# Approximate values from a learned model for possibly hypothetical materials (not calculations)

Calculations on monoclinic AgIn2Te3I in Cm, no. 8 with ML-r2SCAN+rVV10 shifted to the HSE06 gap yield a 589 nm birefringence of 0.23. With ML-r2SCAN+rVV10 shifted to the HSE06 gap, we obtain for C26H19Ir3O6 in C2 a 589 nm birefringence of 0.22. With ML-r2SCAN+U shifted to the HSE06 gap, we obtain for monoclinic Sr2YCoO5 in C2/m, no. 12 a 589 nm birefringence of 0.14. Calculations on tetragonal ordered Cs0.5K0.5HCl2 in I422, no. 97 with ML-r2SCAN shifted to the HSE06 gap + spin-orbit coupling yield a 589 nm birefringence of 0.10. Calculations on C11H14ClNO in P-1 with ML-r2SCAN shifted to the HSE06 gap yield a 589 nm birefringence of 0.3. Calculations on monoclinic KAlOsH6 in Cm, no. 8 with ML-r2SCAN shifted to the HSE06 gap yield a 589 nm birefringence of 0.17. With ML-r2SCAN+rVV10 shifted to the HSE06 gap, we obtain for C20H24F6N6S2Si in P-1 a 589 nm birefringence of 0.5. Calculations on monoclinic Sr6Bi2PN in P21/c, no. 14 with ML-r2SCAN+rVV10 shifted to the HSE06 gap yield a 589 nm birefringence of 0.16. With ML-r2SCAN+rVV10 shifted to the HSE06 gap, we obtain for MoO(SbH6)H3 in P21/c a 589 nm birefringence of 0.20. With ML-r2SCAN+U shifted to the HSE06 gap, we obtain for trigonal KGaMo2O8 in P-3m1, no. 164 a 589 nm birefringence of 0.03. Calculations on tetragonal Fr2ReI5F in I4mm, no. 107 with ML-r2SCAN+rVV10 shifted to the HSE06 gap yield a 589 nm birefringence of 0.24. Calculations on orthorhombic La2ReO5(OH) in Pmc21, no. 26 with ML-r2SCAN shifted to the HSE06 gap yield a 589 nm birefringence of 0.07. Calculations on Li4BeH6 in Cc with ML-r2SCAN shifted to the HSE06 gap yield a 589 nm birefringence of 0.016. With ML-r2SCAN shifted to the HSE06 gap, we obtain for Cu3As4S3Br3 in Pnma a 589 nm birefringence of 0.3. With ML-r2SCAN+rVV10 shifted to the HSE06 gap, we obtain for CsAgAl2F8 in P-3 a 589 nm birefringence of 0.003. Calculations on monoclinic Cs2ThAg4Te4S3 in C2/m, no. 12 with ML-r2SCAN+rVV10 shifted to the HSE06 gap yield a 589 nm birefringence of 0.7. Calculations on orthorhombic Rb2S2 in Pbam, no. 55 with ML-r2SCAN+rVV10 shifted to the HSE06 gap yield a 589 nm birefringence of 0.19. With ML-r2SCAN+U shifted to the HSE06 gap, we obtain for rhombohedral ZrMn(MoO4)2 in R3m, no. 160 a 589 nm birefringence of 0.14. With ML-r2SCAN+rVV10 shifted to the HSE06 gap, we obtain for Ta3TeCl4Br3 in P3m1 a 589 nm birefringence of 0.5. With ML-r2SCAN shifted to the HSE06 gap, we obtain for trigonal MgAu2Cl8 in P31m, no. 157 a 589 nm birefringence of 0.4. Calculations on rhombohedral Ac2SnBr2 in R-3m, no. 166 with ML-r2SCAN+rVV10 shifted to the HSE06 gap yield a 589 nm birefringence of 0.8. With ML-r2SCAN shifted to the HSE06 gap, we obtain for monoclinic ordered TmAl0.5Ga0.5TeO6 in C2/m, no. 12 a 589 nm birefringence of 0.05. With ML-r2SCAN+rVV10 shifted to the HSE06 gap, we obtain for monoclinic Cs4Mg2Bi3Sb in C2, no. 5 a 589 nm birefringence of 0.7. Calculations on KSb2AsSO7 in C2/c with ML-r2SCAN shifted to the HSE06 gap yield a 589 nm birefringence of 0.10. Calculations on rhombohedral KPuTe2 in R-3m, no. 166 with ML-r2SCAN+rVV10 shifted to the HSE06 gap yield a 589 nm birefringence of 0.6. With ML-r2SCAN+rVV10 shifted to the HSE06 gap, we obtain for monoclinic ordered OsAsTe0.5Se0.5 in P21, no. 4 a 589 nm birefringence of 0.5. Calculations on monoclinic KLiMgN4O12 in C2/c, no. 15 with ML-r2SCAN+U shifted to the HSE06 gap yield a 589 nm birefringence of 0.17. Calculations on monoclinic Ac2ZnO4 in Pm, no. 6 with ML-r2SCAN shifted to the HSE06 gap yield a 589 nm birefringence of 0.04. With ML-r2SCAN+rVV10 shifted to the HSE06 gap, we obtain for monoclinic Cd(H2PO2)2 in C2/c, no. 15 a 589 nm birefringence of 0.04. With ML-r2SCAN+U shifted to the HSE06 gap, we obtain for monoclinic La2SnScO6 in P21/c, no. 14 a 589 nm birefringence of 0.07. Calculations on orthorhombic GeB2O4 in Cccm, no. 66 with ML-r2SCAN shifted to the HSE06 gap yield a 589 nm birefringence of 0.04. With ML-r2SCAN+rVV10 shifted to the HSE06 gap, we obtain for Tl4CdSnGe2Se8 in P2/m a 589 nm birefringence of 0.24.